Learned estimates of DFT results for known or invented materials (not calculations)

an ML model of a learned potential run on a-Si0.67Y0.24Sc0.09O1.84 finished: volumetric mass density = 3.05 g/cc
an ML model of a learned potential run on a-Ga0.52Si0.41Ge0.07 finished: volumetric mass density = 4.30 g/cc
an ML model of a learned potential run on amorphous Si75Ta25 oxynitride with 10% N finished: volumetric mass density = 3.55 g/cc
an ML model of a learned potential run on a-Ga0.86Al0.08Ta0.03La0.03Ox finished: volumetric mass density = 4.44 g/cc
an ML model of a learned potential run on amorphous germanium aluminum scandium oxynitride (Ge0.7Al0.23Sc0.07O1.126N0.483) finished: volumetric mass density = 3.75 g/cc
an ML model of a learned potential run on amorphous Si89Ta11 oxynitride with 40% N finished: volumetric mass density = 3.33 g/cc
an ML model of a learned potential run on amorphous Ta52Si35Y13 oxide finished: volumetric mass density = 5.21 g/cc
an ML model of a learned potential run on amorphous silicon lanthanum scandium oxynitride (Si0.67La0.27Sc0.06O1.335N0.334) finished: volumetric mass density = 3.79 g/cc
an ML model of a learned potential run on a-Se0.86Ge0.07Sb0.07 finished: volumetric mass density = 4.27 g/cc
an ML model of a learned potential run on a-Se0.51Te0.36As0.08Si0.05 finished: volumetric mass density = 4.69 g/cc
an ML model of a learned potential run on amorphous aluminum germanium oxynitride (Al0.53Ge0.47O1.583N0.101) finished: volumetric mass density = 3.38 g/cc
an ML model of a learned potential run on amorphous Ga70Y18Sr12 oxide finished: volumetric mass density = 4.42 g/cc
an ML model of a learned potential run on amorphous As50Ge8Te42 finished: volumetric mass density = 5.15 g/cc
an ML model of a learned potential run on amorphous As27Se65Te8 finished: volumetric mass density = 4.37 g/cc
an ML model of a learned potential run on amorphous silicon scandium tantalum oxynitride (Si0.92Sc0.05Ta0.03O1.497N0.329) finished: volumetric mass density = 2.62 g/cc
an ML model of a learned potential run on amorphous aluminum silicon lanthanum oxynitride (Al0.5Si0.3La0.2O0.949N0.467) finished: volumetric mass density = 3.82 g/cc
an ML model of a learned potential run on a-As0.49Se0.26Ga0.14Te0.06Si0.05 finished: volumetric mass density = 4.55 g/cc
an ML model of a learned potential run on a-SiTiOx (Si:Ti = 83:17) finished: volumetric mass density = 2.31 g/cc
an ML model of a learned potential run on a-S0.6Ge0.22Se0.18 finished: volumetric mass density = 2.66 g/cc
an ML model of a learned potential run on amorphous Ga26Si4Se53S17 finished: volumetric mass density = 3.98 g/cc
an ML model of a learned potential run on amorphous Si54La38Sc8 oxynitride with 38% N finished: volumetric mass density = 4.50 g/cc
an ML model of a learned potential run on amorphous As38Ge5Se57 finished: volumetric mass density = 4.19 g/cc
an ML model of a learned potential run on a-Se0.44Ga0.34Ge0.22 finished: volumetric mass density = 4.67 g/cc
an ML model of a learned potential run on amorphous Mg-Al-Si-Ti-O (cation ratio Mg:Al:Si:Ti = 39:38:14:9) finished: volumetric mass density = 2.89 g/cc
an ML model of a learned potential run on a-Te0.71Sb0.19Se0.1 finished: volumetric mass density = 5.89 g/cc
an ML model of a learned potential run on a-La0.39Si0.36Al0.21Ta0.04O1.72 finished: volumetric mass density = 4.45 g/cc
an ML model of a learned potential run on amorphous Al58As31Sc11 oxide finished: volumetric mass density = 3.36 g/cc
an ML model of a learned potential run on a-Se0.66Si0.21Te0.07Sb0.06 finished: volumetric mass density = 3.74 g/cc
an ML model of a learned potential run on a-Al0.82Ta0.1La0.08Ox finished: volumetric mass density = 4.05 g/cc
an ML model of a learned potential run on amorphous Ge19Te15Se66 finished: volumetric mass density = 4.28 g/cc
an ML model of a learned potential run on a-Se0.46Si0.4S0.14 finished: volumetric mass density = 2.77 g/cc
an ML model of a learned potential run on a-Se0.53Sb0.26S0.16Si0.05 finished: volumetric mass density = 4.51 g/cc